amorphous Si82Mg10Y8 oxide was studied in an ML model of a learned potential, where its volumetric mass density equals 2.46 g/cm^3.
amorphous SiAsSeS (atomic ratio Si:As:Se:S = 20:14:47:19) was studied in an ML model of a learned potential, where its volumetric mass density equals 3.06 g/cm^3.
amorphous GaGeTeSe (atomic ratio Ga:Ge:Te:Se = 10:33:42:15) was studied in an ML model of a learned potential, where its volumetric mass density equals 5.14 g/cm^3.
amorphous Si32.4Sr1.4O66.2 was studied in an ML model of a learned potential, where its volumetric mass density equals 2.28 g/cm^3.
Within an ML model of a learned potential, amorphous Si–Al–Y–Ta–O–N (18.6 at.% Si, 11.8 at.% Al, 5.7 at.% Y, 1.9 at.% Ta, 49.6 at.% O and 12.4 at.% N) is found to have a volumetric mass density of 3.41 g/cm^3.
amorphous Ge15Si10Se60Te15 was studied in an ML model of a learned potential, where its volumetric mass density equals 3.97 g/cm^3.
amorphous Ge–Ti–O–N (32.3 at.% Ge, 2.8 at.% Ti, 54.5 at.% O and 10.4 at.% N) was studied in an ML model of a learned potential, where its volumetric mass density equals 3.54 g/cm^3.
Within an ML model of a learned potential, amorphous GeAsTeSeS (atomic ratio Ge:As:Te:Se:S = 50:15:19:5:11) is found to have a volumetric mass density of 4.80 g/cm^3.
amorphous SiAsTe (atomic ratio Si:As:Te = 12:48:40) was studied in an ML model of a learned potential, where its volumetric mass density equals 4.81 g/cm^3.
Within an ML model of a learned potential, amorphous Si16.2Ta7.7Y7.4Al2.4O66.3 is found to have a volumetric mass density of 4.22 g/cm^3.
Within an ML model of a learned potential, amorphous GeSiSeS (atomic ratio Ge:Si:Se:S = 45:10:11:34) is found to have a volumetric mass density of 3.51 g/cm^3.
Within an ML model of a learned potential, amorphous Ga–La–O–N (25.2 at.% Ga, 17.5 at.% La, 44.2 at.% O and 13.2 at.% N) is found to have a volumetric mass density of 5.26 g/cm^3.
amorphous S78Sr13Ti9 oxynitride with 7% N was studied in an ML model of a learned potential, where its volumetric mass density equals 3.17 g/cm^3.
amorphous Al31.2Ga8.8O60 was studied in an ML model of a learned potential, where its volumetric mass density equals 3.27 g/cm^3.
amorphous Mg16.5Si15.3Sc8.5O59.8 was studied in an ML model of a learned potential, where its volumetric mass density equals 2.93 g/cm^3.
Within an ML model of a learned potential, amorphous GaGeTe (atomic ratio Ga:Ge:Te = 15:36:49) is found to have a volumetric mass density of 5.25 g/cm^3.